## HfGe [F-43m]
ML-HSE06+D3 results
remark: without LO-TO splitting
highest Γ-point phonon frequency: 200 1/cm

## CH₃CoNa₃O₇P₂ [P2₁/m], point defect Hᵢ
ML-HSE06 results
remark: further charges may be stable
transition level ε(0/1+) measured from the VBM: 2.69 eV

## WB₂/Si (100)
ML-r2SCAN with HSE06 band edges results
remark: this method failed a lab check
φBn: 0.53 eV

## BaCaGe7N10 [Pmmm]
ML-r2SCAN results
effective mass of electrons: 0.39 m0

## LuB₂/Ge (110)
ML-r2SCAN with HSE06 band edges results
remark: this method failed a lab check
φBn: 0.50 eV

## Cd (0001)/1L-ZrSe₂
ML-r2SCAN+rVV10 results
energy per unit area to separate the interface into unrelaxed slabs: 0.58 J m-2

## 1L-WSe₂ with an In₀.₆Ba₀.₄O₁.₅ overlayer
ML-r2SCAN with hybrid band edges results
remark: a learned potential made the glass; this method failed a lab check
conduction band offset (In₀.₆Ba₀.₄O₁.₅ minus WSe₂): 0.48 eV

## LiBa₂ReN₄ [P2₁/m], point defect Nᵢ
ML-HSE06 results
remark: further charges may be stable
transition level ε(1-/0) measured from the VBM: 2.14 eV

## crystalline Pt₃Ir/HfO₂, with 7 interfacial O atoms per nm²
ML-r2SCAN results
remark: a learned potential made the glass; this method failed a lab check
effective work function: 6.32 eV

## CrSi₂N₄ [P6₃/mmc]
ML-r2SCAN+rVV10 results
predicted band-gap energy: 0.73 eV

## ZrBaGa₂(111) surface [P4/mmm]
an ML model of the study of adsorption in HSE06+D4 (starting from r2SCAN's structures) results
E_ads of OH (HSE06+D4): -1.96 eV

## Ba4Ta2O9 [P63/m], O vacancy, in the growth that favours it most
ML-r2SCAN with HSE06 band edges results
remark: further charges may be stable
formation energy with the Fermi level at midgap: -0.56 eV

## KTa₀.₇₅Sb₀.₂₅O₃/SrSnO₃ (substrate: NdScO₃(001))
an ML model of a dielectric-dependent hybrid + spin-orbit coupling results
remark: this method failed a lab check
valence band offset Ev(KTa₀.₇₅Sb₀.₂₅O₃) − Ev(SrSnO₃): 0.28 eV

## Al₄Zr₃O₁₂ [P4/nbm]
ML-r2SCAN results
predicted band-gap energy: 4.07 eV

## Ag₃Bi₃InSe₈(01-15) surface [R-3m]
ML-r2SCAN+rVV10 results
specific surface energy: 0.46 J m-2

## Y0.5Bi0.5ScO3/KTaO3 on PbSnO3(001)
an ML model of a dielectric-dependent hybrid + spin-orbit coupling results
remark: this method failed a lab check
valence band offset Ev(Y₀.₅Bi₀.₅ScO₃) − Ev(KTaO₃): 0.63 eV

## CaYCrTaO6 [Pc]
ML-r2SCAN+U results
rigidity modulus: 72 GPa

## NaTaO₃/CaZr₀.₇₅Ti₀.₂₅O₃ (substrate: LaScO₃(001))
an ML model of a dielectric-dependent hybrid + spin-orbit coupling results
remark: this method failed a lab check
conduction band offset Ec(CaZr₀.₇₅Ti₀.₂₅O₃) − Ec(NaTaO₃): 0.61 eV

## CaYAl₃O₇ [Cmm2]
ML-r2SCAN results
mean κ_lat at room temperature with no phonon–isotope scattering (r2SCAN phonon BTE): 2.34 W/mK

## CdAs₂O₆ (10-12) (P-31m)/ZrSiO₄ (100) (I4₁/amd) heterojunction
ML-r2SCAN+rVV10 with HSE06 band edges results
valence band offset Ev(CdAs₂O₆) − Ev(ZrSiO₄): 0.05 eV

## B3H9Cl4SSb [C2/c]
ML-r2SCAN+rVV10 results
rigidity modulus: 4.53 GPa

## Ge₂TeSe [R3m], point defect Br_Se
ML-HSE06 results
remark: further charges may be stable
transition level ε(0/1+) measured from the VBM: 0.32 eV

## Nd₃Sb₅O₁₂ [I-43m]
ML-r2SCAN results
remark: 4f levels left out
predicted band-gap energy: 3.57 eV

## Rb₂AgVS₄ [Fddd]
ML-r2SCAN+rVV10 results
effective mass of electrons: 4.7 m0

## Fe₂Zn₂SiS₂Cl₂(100) surface [I-4m2]
ML-r2SCAN results
valence band maximum below the vacuum level: 5.12 eV

## VS₂/1L-ZrS₃
ML-r2SCAN+rVV10 with HSE06 band edges results
remark: this method failed a lab check
φBn: 0.95 eV

## RbScGeS₃ [P2₁/m]
ML-r2SCAN+rVV10 results
effective mass of electrons: 0.57 m0

## MgBe₂AlP₃(10-10) surface [P6₃]
ML-r2SCAN+rVV10 results
specific surface energy: 0.94 J m-2

## amorphous C75Si17H8 at 2.365 g/cm³
ML-r2SCAN+rVV10 results
remark: a learned potential made the glass
formation energy: 0.48 eV per atom

## Zn₂V₂O₇ (zinc pyrovanadate) [C2/c], point defect Cl_O
ML-r2SCAN with HSE06 band edges results
remark: further charges may be stable
transition level ε(0/1+) measured from the VBM: 2.50 eV

## Si₂Ag₂Bi₃IrSe₆S₆ [P-1]
ML-r2SCAN+rVV10 results
effective mass of electrons: 0.57 m0

## Mg3Sn7Pt4Au12 [Immm], (100) surface
ML-r2SCAN+rVV10 results
workfunction: 4.63 eV